A fitted model's guesses for known or invented materials (not first-principles results):

Formula; Method; Remark; Ec(β-Al1.25In0.25Ga0.5O3) - Ec(β-Al0.25Ga1.75O3) [eV]
β-Al0.25Ga1.75O3/β-Al1.25In0.25Ga0.5O3 on β-Ga2O3(001); an ML model of a dielectric-dependent hybrid + spin-orbit coupling; this method failed a lab check; 0.5